Surrogate-model predictions

ML-r2SCAN predicts that In_Si + V_Si complex with charge 0 in SiC (space group P63mc) (4H) has a rate-limiting migration barrier of 5.57 eV.